Predictions of a model fitted to DFT for real and hypothetical materials

Calculations on the (2 1 1) surface of AlMgNi in Amm2, orthorhombic with ML-r²SCAN yield a surface energy of 1.53 J/m2.